* TlSb2I3 in C2/m, monoclinic: ML-r²SCAN and r²SCAN+rVV10 static relative permittivity 20.8
* BeCdSn2P4 in I-4, tetragonal: ML-r²SCAN and r²SCAN+rVV10 static relative permittivity 12.6
* Be4Zn8Se9S3 in Imm2, orthorhombic: ML-r2SCAN static relative permittivity 8.9
* PbCoGe2O6 in C2/c, monoclinic: ML-r²SCAN+U, with HSE06's ε∞ static relative permittivity 13.5